Learned estimates of DFT results for real and hypothetical materials (not simulated directly)

According to ML-DFT-r2SCAN, monoclinic Gd2SrF8 (space group C2/m, no. 12) (at 300 K) has an isotopically pure lattice thermal conductivity of 2.3 W/(m K).
According to ML-DFT-HSE06, Mg on Sc's site in ScNdN2 (space group Pmc21) (remark: further charges may be stable; 4f levels left out) has a transition level above valence band (0/-1) of 0.1 eV.
At the ML-r2SCAN+rVV10 level, Ge21As14Se42S23 glass (remark: a learned potential made the glass) shows a density of 3.7 g/cm³.
At the ML-DFT-HSE06 level, V_Si in monoclinic CdSiAsP (space group Cc, no. 9) (remark: further charges may be stable) shows a transition level above valence band (+1/0) of 0.6 eV.